interface of GaAsSb (68.75% Sb) with InGaP (68.75% In), (110) orientation, at the in-plane lattice constant of InP by ML-HSE06 + SOC (remark: this method failed a lab check) => CBO (In₀.₆₈₇₅Ga₀.₃₁₂₅P − GaAs₀.₃₁₂₅Sb₀.₆₈₇₅) -0.35 eV
interface of InGaAs (62.5% In) with Al₀.₁₈₇₅Ga₀.₈₁₂₅As₀.₅Sb₀.₅, (001) orientation, at the in-plane lattice constant of GaAs₀.₀₆₂₅Sb₀.₉₃₇₅ by ML-HSE06 + SOC (remark: this method failed a lab check) => CBO (Al₀.₁₈₇₅Ga₀.₈₁₂₅As₀.₅Sb₀.₅ − In₀.₆₂₅Ga₀.₃₇₅As) 0.60 eV
In0.75Al0.25As/In0.0625Al0.9375P0.0625Sb0.9375 on InP(001) by ML-HSE06 + SOC (remark: this method failed a lab check) => CBO (In₀.₀₆₂₅Al₀.₉₃₇₅P₀.₀₆₂₅Sb₀.₉₃₇₅ − In₀.₇₅Al₀.₂₅As) 0.70 eV
Zn0.6875Cd0.3125Se/Zn0.5625Cd0.4375Se0.75Te0.25 on InP(001) by ML-HSE06 + SOC (remark: this method failed a lab check) => CBO (Zn₀.₅₆₂₅Cd₀.₄₃₇₅Se₀.₇₅Te₀.₂₅ − Zn₀.₆₈₇₅Cd₀.₃₁₂₅Se) 0.00 eV
interface of AlGaAs (43.75% Al) with ZnMgS (56.25% Zn), (110) orientation, at the in-plane lattice constant of Ge by ML-HSE06 + SOC (remark: this method failed a lab check) => CBO (Zn₀.₅₆₂₅Mg₀.₄₃₇₅S − Al₀.₄₃₇₅Ga₀.₅₆₂₅As) -0.22 eV
In0.1875Al0.8125N/Al0.3125Ga0.6875N on Al0.6875Ga0.3125N(0001) by ML-HSE06 + SOC (remark: this method failed a lab check) => CBO (Al₀.₃₁₂₅Ga₀.₆₈₇₅N − In₀.₁₈₇₅Al₀.₈₁₂₅N) 0.11 eV
interface of InGaAs (6.25% In) with InP, (110) orientation, at the in-plane lattice constant of AlAs by ML-HSE06 + SOC (remark: this method failed a lab check) => CBO (InP − In₀.₀₆₂₅Ga₀.₉₃₇₅As) -0.02 eV
In0.75Al0.25P0.8125Sb0.1875/Al0.5Ga0.5As0.25Sb0.75 on InP(110) by ML-HSE06 + SOC (remark: this method failed a lab check) => CBO (Al₀.₅Ga₀.₅As₀.₂₅Sb₀.₇₅ − In₀.₇₅Al₀.₂₅P₀.₈₁₂₅Sb₀.₁₈₇₅) 0.34 eV
interface of InAs with In₀.₃₁₂₅Ga₀.₆₈₇₅As₀.₆₂₅Sb₀.₃₇₅, (110) orientation, at the in-plane lattice constant of InAs by ML-HSE06 + SOC (remark: this method failed a lab check) => CBO (In₀.₃₁₂₅Ga₀.₆₈₇₅As₀.₆₂₅Sb₀.₃₇₅ − InAs) 0.18 eV
interface of InGaSb (18.75% In) with InAsSb (6.25% Sb), (001) orientation, at the in-plane lattice constant of AlSb by ML-HSE06 + SOC (remark: this method failed a lab check) => CBO (InAs₀.₉₃₇₅Sb₀.₀₆₂₅ − In₀.₁₈₇₅Ga₀.₈₁₂₅Sb) -0.75 eV
interface of InGaAs (75% In) with GaAsP (25% P), (110) orientation, at the in-plane lattice constant of InP by ML-HSE06 + SOC (remark: this method failed a lab check) => CBO (GaAs₀.₇₅P₀.₂₅ − In₀.₇₅Ga₀.₂₅As) 0.17 eV
Zn0.75Mg0.25S0.3125Te0.6875/In0.8125Al0.1875As on GaP0.75Sb0.25(110) by ML-HSE06 + SOC (remark: this method failed a lab check) => CBO (In₀.₈₁₂₅Al₀.₁₈₇₅As − Zn₀.₇₅Mg₀.₂₅S₀.₃₁₂₅Te₀.₆₈₇₅) -0.63 eV
Ge/Zn0.4375Mg0.5625S on Si(001) by ML-HSE06 + SOC (remark: this method failed a lab check) => CBO (Zn₀.₄₃₇₅Mg₀.₅₆₂₅S − Ge) 0.21 eV
interface of InGaAs (56.25% In) with In₀.₄₃₇₅Al₀.₁₈₇₅Ga₀.₃₇₅As, (001) orientation, at the in-plane lattice constant of InP by ML-HSE06 + SOC (remark: this method failed a lab check) => CBO (In₀.₄₃₇₅Al₀.₁₈₇₅Ga₀.₃₇₅As − In₀.₅₆₂₅Ga₀.₄₃₇₅As) 0.23 eV
interface of In₀.₂₅Ga₀.₇₅As₀.₁₈₇₅Sb₀.₈₁₂₅ with InAlSb (25% In), (001) orientation, at the in-plane lattice constant of GaSb by ML-HSE06 + SOC (remark: this method failed a lab check) => CBO (In₀.₂₅Al₀.₇₅Sb − In₀.₂₅Ga₀.₇₅As₀.₁₈₇₅Sb₀.₈₁₂₅) 0.74 eV
AlAs0.625Sb0.375/In0.5Ga0.5P on InP(001) by ML-HSE06 + SOC (remark: this method failed a lab check) => CBO (In₀.₅Ga₀.₅P − AlAs₀.₆₂₅Sb₀.₃₇₅) -0.32 eV